# Approximate values from a learned model for known or invented materials (not calculations)

ML-HSE06 + spin-orbit coupling run on In0.5625Al0.4375P/In0.5625Al0.4375As0.3125P0.6875 on ZnSe(001) (remark: this method failed a lab check) finished: valence band offset (In0.5625Al0.4375P relative to In0.5625Al0.4375As0.3125P0.6875) = -0.26 eV
an ML model of a dielectric-dependent hybrid + spin-orbit coupling run on interface of PbTiO3 with AgSbO3 on KTa0.5Nb0.5O3(001) (remark: this method failed a lab check) finished: valence band offset (PbTiO3 relative to AgSbO3) = 0.48 eV
ML-r²SCAN+rVV10 run on Ag2ZnSiTe4 (P2_1, monoclinic) finished: electron effective mass m* = 0.215 m_e
ML-r2SCAN run on LiSbSe2 (C2/c, monoclinic) finished: modulus of elasticity in shear = 17.2 GPa